Output of a DFT surrogate for materials that may not exist (not first-principles results):

Formula  Method  Remark  Schottky barrier Φ$_{n}$ [eV]
orthorhombic iron carbide (010)/hexagonal sodium phosphide (10$\bar{1}$0)  ML-r²SCAN+rVV10 with HSE06 band edges  this method failed a lab check  -0.14